Output of a DFT surrogate for materials that may not exist.

| Compound | Symmetry | System | Method | Result |
|---|---|---|---|---|
| Ti3ZnCo7Pt3 | Imm2, No. 44 | - | ML-DFT (r2SCAN) | mean interband ε2 from 800 to 2500 nm 40.3 |
| Cs2GeAs2 | Ibam, No. 72 | at 300 K | ML-r²SCAN+rVV10 | median speed (heat carriers) 1.56 km/s |